Task: estimate the ML-r²SCAN+rVV10 with HSE06 band edges result for an Ir(001)/TeO2(100) stack.
Answer: electron Schottky barrier 2.4 eV

Q: What does ML-r²SCAN+rVV10 with HSE06 band edges give for Ca(111) on ZrSiO4(100) (zircon structure)?
A: The electron Schottky barrier is 1.2 eV.